Surrogate-model predictions

Formula  Method  Remark  Separation work [J/m^2]
P63/mmc AuSn(10-11) on F-43m InAs(100)  ML-estimated r2SCAN+rVV10  this method failed a lab check: work of separation  1.2
orthorhombic Pd3S (001)/bcc Ta (110) junction  ML-estimated r2SCAN+rVV10  -  4.3